Estimates, from a fitted model

For each compound: ML-estimated band gap [eV]; ML-estimated highest zone-centre phonon frequency [meV]; ML-estimated Debye temperature θ_D [kelvin]; ML-estimated thermal conductivity [W m⁻¹ K⁻¹]
Mg2Nb2O7 = 4.12 113 509 1.98
LiZn3Sn2N5 = 1.80 89.6 470 6.6
chalcopyrite MgGeP2 = 2.08 50.1 397 21.3
NaScSn3S8 = 1.76 46.4 265 1.00
MgHg4S5 = 1.30 44.4 175 0.95
KSmSe4 = 1.63 30.4 210 1.16
BaYCo1.84V0.16O5 = 1.65 82.3 385 2.48
Cs0.95Rb0.05Br3 = 2.45 29.3 100.0 0.344
ordered ZnIn3.5Ga0.5Te3S4 = 1.87 44.5 205 1.11
Cu0.5Si0.05Ge0.95Pb1.75S4 = 1.58 60.4 204 0.58
RbCl0.9Br0.1 = 7.84 16.9 164 1.92
Fm-3m CsTl0.84Cl2.85Br0.15 = 2.44 36.2 131 0.415
BaBi2Al2O7 = 3.63 111 289 1.60
Rb18Mn3Hg2Te2Se12 = 2.05 27.0 141 0.63
Cs0.2Tl1.8As3Br9 = 2.56 30.8 120 0.435
Sr3MnRuO6 = 1.07 84.3 384 1.94